A fitted model's guesses for real and hypothetical materials:

When Mn$_2$OS (001) (space group Pmmn) is calculated with ML-DFT (r2SCAN), the VBM depth below vacuum is 4.81 eV.
When CrN$_5$SeTe (space group R3c) is calculated with ML-r2SCAN+U, the electron band mass is 1.91 m_0.
When BeSb4(NH3)6S7 (space group P-1) is calculated with ML-DFT (r2SCAN), the clamped-ion permittivity ε$_∞$ computed with the r2SCAN functional is 4.95.
We ran ML-DFT (r2SCAN) on Nb$_2$PdSn (space group P2$_1$/m) and found that its rigidity modulus is 42.8 GPa.
We ran ML-r2SCAN with HSE06 band edges on the point defect Br$_{\mathrm{O}}$ in magnesium aluminate (space group Pnma) (at the chemical potential limit most favorable to the defect) (remark: further charges may be stable) and found that its formation energy with the Fermi level at midgap is 3.71 eV.
We ran ML-r2SCAN+rVV10 on two-layer GeTe$_2$ (remark: this method failed a lab check) and found that its work of adhesion is 0.334 J/m².
When F$_5$K$_2$Zn (space group P4/mmm) is calculated with ML-r2SCAN+U, the K$_0$ is 36.5 GPa.
We ran ML-DFT (r2SCAN) on Al2Os3Si (space group P63/mmc) and found that its rigidity modulus is 86 GPa.
We ran ML-DFT (r2SCAN) on the (010) surface of BaS4O13 (space group C2/c) and found that its E$_{surf}$ is 0.14 J/m².
We ran ML-DFT (r2SCAN) on Al$_6$Fe$_{14}$Li$_3$Mg$_3$Pd$_6$ (space group Cmmm) and found that its intraband plasma frequency is 3.95 eV.
We ran an ML model of the study of adsorption in HSE06+D4 (starting from r2SCAN's structures) on the (10-12) surface of Gd(SH)3 (space group P63/m) and found that its E$_{ads}$ of CO (HSE06+D4) is -0.44 eV.
We ran ML-DFT (r2SCAN) on bismuth vanadate (001) (space group P-4m2) and found that its E$_{surf}$ is 0.42 J/m².
We ran ML-hybrid DFT (HSE06) on Fe on I's site in PbFeIO6 (space group P312) (remark: further charges may be stable) and found that its charge-state transition level (+1/0) referenced to the VBM is 0.17 eV.
When β-Al0.75Ga1.25O3/β-Al1.25Ga0.75O3 on β-AlIn0.5Ga0.5O3(010) is calculated with an ML model of a dielectric-dependent hybrid + spin-orbit coupling (remark: this method failed a lab check), the band offset VBM(β-Al$_{0.75}$Ga$_{1.25}$O$_3$) − VBM(β-Al$_{1.25}$Ga$_{0.75}$O$_3$) is 0.10 eV.
We ran ML-r2SCAN+rVV10 on CrGeMoO$_8$ (space group P-4m2) (temperature: 300) and found that its mean κ$_{lat}$ at room temperature with no phonon–isotope scattering (r2SCAN phonon BTE) is 7.1 W m⁻¹ K⁻¹.
When C$_{11}$H$_{12}$ClNO$_4$ (space group P-1) is calculated with ML-r2SCAN+rVV10, the K$_0$ is 14.7 GPa.
When amorphous Si68Sr18Al14 oxide is calculated with ML-DFT (r2SCAN) (remark: a learned potential made the glass), the predicted band gap E$_g$ including band-tail states is 4.46 eV.
We ran ML-r2SCAN+rVV10 on a-W$_{30}$Se$_{70}$ (at.%) (remark: a learned potential made the glass) and found that its energy of formation is -0.47 eV/atom.
When AlIr$_4$Sc$_3$ (space group I4/mmm) is calculated with ML-DFT (r2SCAN), the E$_{form}$ is -1.09 eV/atom.
We ran ML-evGW0 on CdGaPS (space group P1) and found that its predicted band gap is 2.56 eV.
When the zinc oxide (10-10)–Pt$_3$Zn interface is calculated with ML-r2SCAN with HSE06 band edges (remark: this method failed a lab check), the Schottky barrier to the conduction band is 0.32 eV.
When the (001) surface of BaCu2SnS4 (space group I-42m) is calculated with ML-DFT (r2SCAN), the VBM depth below vacuum is 5.22 eV.
When gallium in tungsten at 900 K is calculated with ML-DFT (r2SCAN), the free energy of grain boundary segregation is -0.97 eV.
We ran ML-DFT (r2SCAN) on C$_3$H$_9$Cl$_3$GaOP (space group Cc) and found that its clamped-ion permittivity ε$_∞$ computed with the r2SCAN functional is 2.44.
When magnesium phosphide (110) [Ia-3] contacted by NbPd$_3$(001) [I4/mmm] is calculated with ML-r2SCAN+rVV10 with HSE06 band edges (remark: this method failed a lab check), the Schottky barrier to the conduction band is 0.40 eV.
We ran ML-r2SCAN+rVV10 with HSE06 band edges on the lutetium oxide (110) [Ia-3]/molybdenum disulfide (0001) [P6$_3$/mmc] interface and found that its band offset VBM(Lu$_2$O$_3$) − VBM(MoS$_2$) is -0.52 eV.
We ran ML-r2SCAN+rVV10 on the (103) surface of Zr3Si2Se3 (space group I4/mmm) and found that its workfunction is 4.56 eV.
When the zinc oxide (0001)–platinum monogermanide interface is calculated with ML-r2SCAN with HSE06 band edges (remark: this method failed a lab check), the Schottky barrier to the conduction band is 0.28 eV.
When the (101) surface of MnFeGe2 (space group P21) is calculated with ML-DFT (r2SCAN), the workfunction is 4.60 eV.
When the interface of In$_{0.0625}$Al$_{0.4375}$Ga$_{0.5}$N with Al$_x$Ga$_{1-x}$N (x = 0.375) grown on ZnO(0001) is calculated with ML-HSE06 + spin-orbit coupling (remark: this method failed a lab check), the band offset VBM(In$_{0.0625}$Al$_{0.4375}$Ga$_{0.5}$N) − VBM(Al$_{0.375}$Ga$_{0.625}$N) is -0.03 eV.
We ran an ML model of a dielectric-dependent hybrid + spin-orbit coupling on the interface of BiLuO$_3$ with potassium tantalate grown on SrTiO$_3$(001) (remark: this method failed a lab check) and found that its band offset CBM(KTaO$_3$) − CBM(BiLuO$_3$) is -0.97 eV.
When Bi$_8$CaScW$_4$ (space group Imm2) is calculated with ML-r2SCAN+rVV10, the K$_0$ is 64 GPa.